Estimates for ideal, clean interfaces

{"compound": "NbRh3(111) (Pm-3m) on AgI(110) (F-43m)", "method": "ML-r²SCAN+rVV10", "remark": "this method failed a lab check: work of separation", "work of separation W_sep [J m-2]": 1.31}
{"compound": "Ba(110) on B-ended Mo2B(001) (CuAl2 structure)", "method": "ML-r²SCAN+rVV10", "remark": "this method has passed no lab check, and failed one on pairs that react", "work of separation W_sep [J m-2]": 2.2}
{"compound": "Sn(101) (I41/amd) on HgPo(100) (Fm-3m)", "method": "ML-r²SCAN+rVV10", "work of separation W_sep [J m-2]": 0.93}
{"compound": "Cmcm TiSi2(021) on Fm-3m HoAs(100)", "method": "ML-r²SCAN+rVV10", "work of separation W_sep [J m-2]": 1.32}
{"compound": "W(100) (Im-3m) on PdCoO2(01-15) (R-3m)", "method": "ML-r²SCAN+rVV10", "work of separation W_sep [J m-2]": 4.53}
{"compound": "Bi2Ir2O7(111) (Fd-3m) on NiSi2(111) (Fm-3m)", "method": "ML-r²SCAN+rVV10", "work of separation W_sep [J m-2]": 3.33}
{"compound": "AgScO2(0001) (R-3m) on KMgH3(110) (Pm-3m)", "method": "ML-r²SCAN+rVV10", "work of separation W_sep [J m-2]": 1.76}
{"compound": "LiPd(0001) (P-6m2) on Ca3SiO(100) (Pnma)", "method": "ML-r²SCAN+rVV10", "remark": "this method failed a lab check: work of separation", "work of separation W_sep [J m-2]": 1.7}
{"compound": "Nb(110) (Im-3m) on Sr(10-10) (P63/mmc)", "method": "ML-r²SCAN+rVV10", "work of separation W_sep [J m-2]": 1.74}
{"compound": "Ti3SiC2(0001) (P63/mmc) on LiC(112) (Immm)", "method": "ML-r²SCAN+rVV10", "remark": "this method failed a lab check: work of separation", "work of separation W_sep [J m-2]": 2.7}
{"compound": "TaSe3(10-1) (P21/m) on Nb(110) (Im-3m)", "method": "ML-r²SCAN+rVV10", "work of separation W_sep [J m-2]": 2.48}
{"compound": "YIr2(110) (Fd-3m) on Na2S5(011) (Pnma)", "method": "ML-r²SCAN+rVV10", "remark": "this method failed a lab check: work of separation", "work of separation W_sep [J m-2]": 2.99}